{"compound": "Cd4MgSe5", "space_group": "#55", "system": "Cd_Se", "method": "ML-r2SCAN with HSE06 band edges", "remark": "further charges may be stable", "acceptor ionization energy (0/-) [eV]": 2.09}
{"compound": "ZrMoC2", "space_group": "#123", "method": "ML-r2SCAN meta-GGA", "ρ(300 K) [μΩ·cm]": 38.1}
{"compound": "Os(0001)/wurtzite-type ZnO(11−20) interface", "method": "ML-r2SCAN+rVV10 with HSE06 band edges", "n-SBH [eV]": 0.21}
{"compound": "IrSi3 on amorphous ZrO2", "method": "ML-r2SCAN meta-GGA", "remark": "a learned potential made the glass; this method failed a lab check", "effective work function [eV]": 3.85}
{"compound": "BaTm2Te4", "space_group": "Pnma", "system": "(100) surface", "method": "ML-r2SCAN+rVV10", "remark": "4f levels left out", "ionization potential (IP) [eV]": 4.44}
{"compound": "MgS0.25Se0.625Te0.125/AlAs heterojunction grown on InP(001)", "method": "ML-HSE06 + spin-orbit coupling", "remark": "this method failed a lab check", "conduction band offset of AlAs with respect to MgS0.25Se0.625Te0.125 [eV]": -0.22}
{"compound": "MgBe2P2", "space_group": "P-3m1", "system": "interstitial Be", "method": "ML-r2SCAN+rVV10 with HSE06 band edges", "remark": "further charges may be stable", "(+/0) donor level above the valence band [eV]": 1.35}
{"compound": "ZnGa2SiAs4", "space_group": "I-42m", "system": "Zr on As's site", "method": "ML-DD-RSH-CAM", "remark": "further charges may be stable", "acceptor ionization energy (0/-) [eV]": 1.02}
{"compound": "La7GdO12", "space_group": "I212121", "system": "La vacancy, in the growth that favours it most", "method": "ML-r2SCAN with HSE06 band edges", "remark": "further charges may be stable", "ΔHf (EF = E_VBM + Eg/2) [eV]": 2.03}
{"compound": "Ba0.5Sr0.5ZrO3/BaSnO3 on BiGa0.75In0.25O3(001)", "method": "an ML model of a dielectric-dependent hybrid + spin-orbit coupling", "remark": "this method failed a lab check", "conduction band offset of BaSnO3 with respect to Ba0.5Sr0.5ZrO3 [eV]": -2.11}
{"compound": "Mo2Ge3", "space_group": "#116", "method": "ML-r2SCAN meta-GGA", "estimated band gap [eV]": 0.00}
{"compound": "amorphous SiO2/HfO2 stack with an oxide layer whose cations are 75% gallium and 25% molybdenum", "method": "ML-r2SCAN meta-GGA", "remark": "a learned potential made the glass; this method failed a lab check; the HfO2 is largely crystalline", "Vt shift [V]": 0.092}
{"compound": "C4H10N12O2", "space_group": "#9", "method": "ML-HSE06 hybrid DFT", "estimated band gap [eV]": 4.09}
{"compound": "Ni12CuIn2Zn3Zr6", "space_group": "#164", "system": "(11-21) surface plane", "method": "ML-r2SCAN meta-GGA", "electron work function [eV]": 3.99}
{"compound": "TaGdSr2S6", "space_group": "#14", "system": "V_S", "method": "ML-DD-RSH-CAM", "remark": "further charges may be stable", "(+/0) donor level above the valence band [eV]": 2.37}
{"compound": "VNaCl4", "space_group": "#15", "method": "ML-r2SCAN+U", "remark": "without LO-TO splitting", "maximum zone-center phonon frequency (no LO-TO splitting) [cm-1]": 353}